Surrogate-model predictions

When a film of Ge<sub>3</sub>N<sub>4</sub> (10-10) [P31c] on NaCl (100) [Fm-3m] is calculated with ML-estimated r2SCAN+rVV10, the separation work is 0.79 J/m^2.

We ran ML-estimated r2SCAN+rVV10 on a film of NbSe<sub>3</sub> (10-1) [P2<sub>1</sub>/m] on Nd<sub>2</sub>O<sub>3</sub> (0001) [P-3m1] (remark: this method failed a lab check: work of separation) and found that its separation work is 0.41 J/m^2.